Surrogate-model predictions

Calculations on the nearest-neighbour pair of the F interstitial and Ba at a site normally held by Hf in o-HfO2 (Pca21) with ML-HSE06 (remark: shallow levels aren't counted) yield a ε(0/-1) above the valence band maximum of 1.04 eV.
With ML-HSE06, we obtain for a vacancy of N next to interstitial Co in wurtzite GaN a pair binding energy (v_N(-1) + Co_i(+1) → v_N–Co_i(0)) of 2.08 eV.